According to ML-r²SCAN, Al<sub>13</sub>Ir<sub>3</sub>Mg<sub>6</sub>Ni<sub>3</sub>Pt<sub>9</sub> (P-3m1) has a worst-axis ρ<sub>0λ</sub> of 26.2 ×10⁻¹⁶ Ω m². According to ML-r²SCAN, Cu<sub>3</sub>MgOs<sub>3</sub>SeZr<sub>2</sub> (P6<sub>3</sub>/mmc) has a worst-axis ρ<sub>0λ</sub> of 33.3 ×10⁻¹⁶ Ω m². According to ML-r²SCAN+rVV10, BaMoNiRbSe<sub>2</sub> (R3m) has a worst-axis ρ<sub>0λ</sub> of 424 ×10⁻¹⁶ Ω m². At the ML-r²SCAN level, Hf<sub>2</sub>In<sub>3</sub>Mg (P4/mmm) shows a worst-axis ρ<sub>0λ</sub> of 27.5 ×10⁻¹⁶ Ω m².